{"formula": "In0.75Ga0.25As0.8125Sb0.1875/AlSb on InAs(110)", "xc": "ML-HSE06 + SOC", "estimated bandgap of In₀.₇₅Ga₀.₂₅As₀.₈₁₂₅Sb₀.₁₈₇₅ [eV]": 0.15}
{"formula": "GaAs0.9375P0.0625/GaAs on ZnSe(001)", "xc": "ML-HSE06 + SOC", "estimated bandgap of GaAs₀.₉₃₇₅P₀.₀₆₂₅ [eV]": 1.3}
{"formula": "Al₀.₃₇₅Ga₀.₆₂₅As₀.₂₅Sb₀.₇₅/Al₀.₁₂₅Ga₀.₈₇₅Sb, strained to GaSb (110)", "xc": "ML-HSE06 + SOC", "estimated bandgap of Al₀.₃₇₅Ga₀.₆₂₅As₀.₂₅Sb₀.₇₅ [eV]": 0.8}
{"formula": "AlAs0.5P0.375Sb0.125/Si0.90625Sn0.09375 on GaAs(110)", "xc": "ML-HSE06 + SOC", "estimated bandgap of AlAs₀.₅P₀.₃₇₅Sb₀.₁₂₅ [eV]": 1.7}
{"formula": "In₀.₉₃₇₅Ga₀.₀₆₂₅As/MgS₀.₃₁₂₅Se₀.₆₈₇₅, strained to InP (001)", "xc": "ML-HSE06 + SOC", "estimated bandgap of In₀.₉₃₇₅Ga₀.₀₆₂₅As [eV]": 0.35}
{"formula": "Zn0.9375Mg0.0625Se/In0.6875Ga0.3125As on GaAs(001)", "xc": "ML-HSE06 + SOC", "estimated bandgap of Zn₀.₉₃₇₅Mg₀.₀₆₂₅Se [eV]": 2.4}
{"formula": "CdTe/Hg₀.₁₂₅Cd₀.₈₇₅Te, strained to InSb (001)", "xc": "ML-HSE06 + SOC", "estimated bandgap of CdTe [eV]": 1.2}
{"formula": "In₀.₆₈₇₅Al₀.₃₁₂₅As/GaAs₀.₈₇₅Sb₀.₁₂₅, strained to InP (001)", "xc": "ML-HSE06 + SOC", "estimated bandgap of In₀.₆₈₇₅Al₀.₃₁₂₅As [eV]": 1.0}
{"formula": "GaAs₀.₈₇₅Sb₀.₁₂₅/Zn₀.₉₃₇₅Mg₀.₀₆₂₅Se, strained to InP (110)", "xc": "ML-HSE06 + SOC", "estimated bandgap of GaAs₀.₈₇₅Sb₀.₁₂₅ [eV]": 0.49}
{"formula": "In₀.₁₈₇₅Al₀.₇₅Ga₀.₀₆₂₅As/HgS, strained to Al₀.₉₃₇₅Ga₀.₀₆₂₅As (001)", "xc": "ML-HSE06 + SOC", "estimated bandgap of In₀.₁₈₇₅Al₀.₇₅Ga₀.₀₆₂₅As [eV]": 1.9}
{"formula": "Al₀.₃₇₅Ga₀.₆₂₅Sb/Zn₀.₂₅Cd₀.₁₂₅Mg₀.₆₂₅Se, strained to AlP₀.₃₁₂₅Sb₀.₆₈₇₅ (001)", "xc": "ML-HSE06 + SOC", "estimated bandgap of Al₀.₃₇₅Ga₀.₆₂₅Sb [eV]": 1.0}
{"formula": "AlP/Al0.6875Ga0.3125As0.4375Sb0.5625 on GaP0.9375Sb0.0625(001)", "xc": "ML-HSE06 + SOC", "estimated bandgap of AlP [eV]": 2.2}
{"formula": "GaAs/Al0.25Ga0.75As on AlP0.25Sb0.75(001)", "xc": "ML-HSE06 + SOC", "estimated bandgap of GaAs [eV]": 0.43}
{"formula": "In₀.₄₃₇₅Ga₀.₅₆₂₅As₀.₁₂₅P₀.₈₇₅/AlAs₀.₃₁₂₅P₀.₆₈₇₅, strained to In₀.₁₂₅Ga₀.₈₇₅As (001)", "xc": "ML-HSE06 + SOC", "estimated bandgap of In₀.₄₃₇₅Ga₀.₅₆₂₅As₀.₁₂₅P₀.₈₇₅ [eV]": 1.7}
{"formula": "In₀.₆₂₅Ga₀.₃₇₅As₀.₅₆₂₅P₀.₄₃₇₅/Al₀.₄₃₇₅Ga₀.₅₆₂₅As, strained to Si₀.₂₅Ge₀.₇₅ (001)", "xc": "ML-HSE06 + SOC", "estimated bandgap of In₀.₆₂₅Ga₀.₃₇₅As₀.₅₆₂₅P₀.₄₃₇₅ [eV]": 1.1}
{"formula": "In₀.₅Ga₀.₅P/GaAs₀.₈₇₅Sb₀.₁₂₅, strained to In₀.₅₆₂₅Ga₀.₄₃₇₅As₀.₃₁₂₅P₀.₆₈₇₅ (001)", "xc": "ML-HSE06 + SOC", "estimated bandgap of In₀.₅Ga₀.₅P [eV]": 1.7}